1. trigonal Sr7CaMgSi9Sn21 (P3m1): ML-r²SCAN ε″ (interband, 0.5 eV) 17.0
2. tetragonal Mg12Te2I (P-421c): ML-r²SCAN ε″ (interband, 0.5 eV) 87
3. tetragonal BaCd2Sb2 (P4/nmm): ML-r²SCAN ε″ (interband, 0.5 eV) 7.6
4. orthorhombic Zr4TlNi7AsP5 (Cmmm): ML-r²SCAN ε″ (interband, 0.5 eV) 52
5. tetragonal TcRuCo2 (P4/mmm): ML-r²SCAN ε″ (interband, 0.5 eV) 110
6. (O2)RhGe5 (Immm): ML-r2SCAN+rVV10 ε″ (interband, 0.5 eV) 16.8
7. tetragonal LaNbSb (I4/mmm): ML-r2SCAN+rVV10 ε″ (interband, 0.5 eV) 30.8
8. orthorhombic BiCuSnS4 (Imma): ML-r²SCAN ε″ (interband, 0.5 eV) 2.31
9. MgTa3VC6 (Pmmm): ML-r²SCAN ε″ (interband, 0.5 eV) 40.5
10. cubic Ga2CuIn (Fm-3m): ML-r²SCAN ε″ (interband, 0.5 eV) 97
11. orthorhombic Zn2Ge4Mo9Rh3 (Immm): ML-r²SCAN ε″ (interband, 0.5 eV) 66
12. monoclinic La8MgZn2 (C2/m): ML-r²SCAN ε″ (interband, 0.5 eV) 99
13. rhombohedral Hf4AlZn3 (R3m): ML-r²SCAN ε″ (interband, 0.5 eV) 53
14. orthorhombic VSnC2 (Amm2): ML-r²SCAN ε″ (interband, 0.5 eV) 15.3
15. tetragonal Al2Fe12Pt (P4/nmm): ML-r²SCAN ε″ (interband, 0.5 eV) 78
16. tetragonal Ca3Y4S8 (P42mc): ML-r2SCAN+rVV10 ε″ (interband, 0.5 eV) 1.66
17. Ba2Cu4RhB3 (P-4m2): ML-r²SCAN ε″ (interband, 0.5 eV) 43.4
18. orthorhombic SrMg2Zn6 (Immm): ML-r²SCAN ε″ (interband, 0.5 eV) 84
19. BaIn2As2 (P63/mmc): ML-r2SCAN+rVV10 ε″ (interband, 0.5 eV) 1.51
20. monoclinic Zr6Nb5 (C2/m): ML-r²SCAN ε″ (interband, 0.5 eV) 145
21. rhombohedral Sc8GeTe3S3 (R-3m): ML-r²SCAN ε″ (interband, 0.5 eV) 43.5
22. orthorhombic Te2CoAu (Cmcm): ML-r²SCAN ε″ (interband, 0.5 eV) 16.2
23. Li2MgAs2 (P31m): ML-r2SCAN+rVV10 ε″ (interband, 0.5 eV) 1.90
24. Co2Ir3 (C2/m): ML-r²SCAN ε″ (interband, 0.5 eV) 160